Calculated results with some random noise added

BN [P63/mmc], interstitially diffusing Sn, q = +2, hexagonal | approximate r2SCAN | hopping barrier for long-range diffusion (within the (0 0 1) plane): 0.13 eV
ZrO2 [P21/c], F interstitial with charge -1, monoclinic | approximate r2SCAN (remark: The lowest form's or the saddle's largest moves, in the smaller cell and then in HSE06, add up to over 0.8 Å, so HSE06's value is less sure) | kinetic barrier to long-range diffusion (within the (1 0 0) plane): 1.17 eV
HfO2 [Pca21], Ru migration by the interstitial mechanism, polar orthorhombic, charge +1, unpaired electrons: 1 | approximate HSE06 | activation energy for migration (along [0 0 1]): 2.27 eV
garnet Y3Al5O12, In interstitial carrying total charge +1 | approximate r2SCAN | migration energy (in all three dimensions): 0.66 eV
SiO2, B interstitial with charge +3, α-quartz | approximate HSE06 | hopping barrier for long-range diffusion (along [0 0 1]): 0.46 eV
zinc-blende ZnSe, Ca on Zn moving with a neighbouring V_Zn in the -2 charge state | approximate r2SCAN (remark: The r2SCAN search in 128 sites also met a path whose top is at only about 1.3 eV) | diffusion barrier (in all three dimensions): 1.79 eV
Al2O3 [R-3c], interstitial Ar diffusion, corundum, charge 0 | approximate HSE06 (remark: The lowest form's or the saddle's largest moves, in the smaller cell and then in HSE06, add up to over 0.8 Å, so HSE06's value is less sure) | migration barrier (within the (0 0 1) plane): 1.03 eV
Sc2O3 [Ia-3], Ni migration by the interstitial mechanism, bixbyite, charge 0 | approximate r2SCAN | migration enthalpy (in all three dimensions): 0.81 eV
SnO2 [P42/mnm], Au(i) in the +3 charge state, rutile | approximate HSE06 | activation energy for migration (along [0 0 1]): 0.84 eV
InGaAs2 [P-4m2], mobile interstitial F, q = -1, ordered zinc-blende | approximate r2SCAN (remark: The lowest form's or the saddle's largest moves, in the smaller cell and then in HSE06, add up to over 0.8 Å, so HSE06's value is less sure) | migration barrier (within the (0 0 1) plane): 0.68 eV
wurtzite GaN, interstitial Br in charge state -1 | approximate r2SCAN | migration barrier (in all three dimensions): 1.97 eV
germanium, Br interstitial in the +1 charge state | approximate HSE06 | energy barrier for diffusion (excluding formation) (in all three dimensions): 1.7 eV
MoS2, diffusing Cu interstitials in charge state +1, bulk 2H | approximate r2SCAN | rate-limiting migration barrier (within the (0 0 1) plane): 0.97 eV
GaSb [F-43m], Br interstitial carrying total charge -1, zinc-blende | approximate HSE06 (remark: In r2SCAN, at the highest saddle, a mostly filled level lies 0.26 eV above the host's conduction edge, so with that method's gap the defect may not hold this charge there) | migration energy (in all three dimensions): 0.89 eV
YF3 [Pnma], Ag_int with charge 0, orthorhombic, unpaired electrons: 1 | approximate r2SCAN | migration barrier (along [0 1 0]): 0.31 eV
GeO2 [P42/mnm], Fe migration by the interstitial mechanism, rutile, charge +3, unpaired electrons: 1 | approximate HSE06 (remark: By the program's test, r2SCAN's top is a crossing of two electronic states, and not a smooth saddle; If the spin changes on the way, to 3 unpaired electrons, the barrier in r2SCAN in the smaller cell could be as low as 1.03 eV; If the spin changes on the way, to 5 unpaired electrons, the barrier in r2SCAN could be as low as 0.42 eV; In HSE06 the form with 5 unpaired electrons is 0.19 eV lower, and its own barrier is 0.32 eV) | energy barrier for diffusion (excluding formation) (along [0 0 1]): 1.47 eV
GaP, Li on interstitial sites in charge state +1, zinc-blende | approximate r2SCAN | migration barrier (in all three dimensions): 0.88 eV
ZnS [F-43m], -1 state of Al on the Zn site paired with a Zn vacancy, zinc-blende | approximate r2SCAN | migration barrier (in all three dimensions): 1.75 eV